Estimated by a model fitted to DFT

With surrogate DFT-HSE06, we obtain for a N interstitial paired with a Co interstitial in beta-Ga<sub>2</sub>O<sub>3</sub> [No. 12] an E<sub>bind</sub> (positive if bound) for n-type limit, E<sub>F</sub> = E<sub>c</sub> of 1.02 eV. Calculations on a Co interstitial paired with an O atom occupying an As lattice site in zinc-blende GaAs with ML-DFT-HSE06 (remark: shallow levels aren't counted) yield a trap level E<sub>t</sub> − E<sub>v</sub> (2+/0) of 0.44 eV. With ML-predicted DFT-r2SCAN, we obtain for interstitial Re (Re<sub>i</sub>) diffusion in hexagonal La<sub>2</sub>O<sub>3</sub> (q=+3) a migration barrier of 1.99 eV. With estimated DFT-HSE06, we obtain for V<sub>Ga</sub>-mediated Zn<sub>Ga</sub> diffusion in wurtzite GaN (q=-3) a migration barrier of 2.2 eV.